Formula; Space group; Theory; r2SCAN-calculated ε_inf
SnV2Zr8SrO24; No. 5; ML-r²SCAN; 4.7